README: all listed values are machine-learned estimates of what the stated method would give and should not be cited as calculations or measurements. Some random noise has been added.

We consider an interstitial S atom with Be on the Si sublattice as its nearest neighbour in SiGe (F-43m), for which the surrogate HSE06 binding energy (neutral pair relative to its separate neutral parts, positive if bound) is about 1.8 eV.
In surrogate r2SCAN, the interfacial work of separation associated with the Pt(111)/antifluorite-type Li2O(111) stack with 4.8e14 atoms/cm² of Mn between the layers (remark: not checked against measurements) is 2.1 J/m2.
Evaluating the pairing energy (isolated neutral defects minus neutral pair, positive if bound) for Si with interstitial H sitting right next to the Br-on-Si substitution with surrogate HSE06 gives about 1.8 eV.
Surrogate r2SCAN predicts the relaxed separation work (lower of the values for leaving the impurity on the film or on the substrate) for the In(101)/N-ended Ta2N(-12-11) (ε-Fe2N structure) interface after the addition of 13.7 H atoms per square nanometre (remark: not checked against measurements) to be 0.40 J/m2.
The relaxed film-substrate work of separation that surrogate r2SCAN assigns to a layer of La(111) on a substrate of W-ended tungsten carbide-type WC(0001) with 12.5 atoms/nm² of Mg sandwiched between them (remark: not checked against measurements) is 1.63 J/m².
Going by surrogate HSE06, the binding energy of the added interstitial for an extra Ni atom between lattice sites held at a vacancy with two As on neighbouring lattice sites in germanium (remark: all defects neutral) should be 2.75 eV.
We report the surrogate HSE06 pairwise binding energy for Bi at a site normally held by O adjacent to substitutional C on the O site in MgO (Fm-3m) (remark: all defects neutral) as about 2.21 eV.
For TiAl(101) on polar orthorhombic hafnia-type HfO2(110) with 0.20 ML of Al between them (remark: not checked against measurements), the relaxed separation work (lower of the values for leaving the impurity on the film or on the substrate) at the surrogate r2SCAN level of theory is 1.53 J/m2.
